Estimates for ideal, clean interfaces

Compound	Theory	Remark	Work of separation [J/m²]
P63/mmc NiAs(10-10) on F-43m BeSe(100)	estimated r2SCAN+rVV10	this method failed a lab check: work of separation	0.6